Estimates, from a fitted model

# ML-estimated bandgap [eV]; ML-estimated high-frequency dielectric constant
Y0.91Dy0.09VO4, 3.7 3.94
CdSe0.08S0.92, 2.3 5.3
DyCd6S5Cl5, 2.7 4.73
AlP0.4Sb0.6, 1.7 9.2
BPIr, 1.1 14.4
In0.92Ni0.08TaO4, 4.6 4.48
FeCu0.95Ag0.05Se2, 0.19 13.2
Na3WClS4, 3.1 3.54